single-layer MoSe₂/Cu(100)
functional: ML-r²SCAN+rVV10 with HSE06 band edges
remark: this method failed a lab check
n-type barrier height: 0.67 eV

tetragonal ScZrP₂ [I4₁/amd, No. 141], P_Sc + Sc_P antisite pair, charge: 0
functional: ML-DFT (r2SCAN)
total energy change on exchanging the positions of two nearby atoms: 7.73 eV

tetragonal TiMoSi₄ [P4/mmm, No. 123]
functional: ML-DFT (r2SCAN)
E_form: -0.43 eV per atom

hexagonal TiBeLi [P6₃/mmc, No. 194], (10-12) face
functional: an ML model of the study of adsorption in HSE06+D4 (starting from r²SCAN's structures)
O* adsorption energy ΔE_ads (hybrid DFT, HSE06+D4): -3.30 eV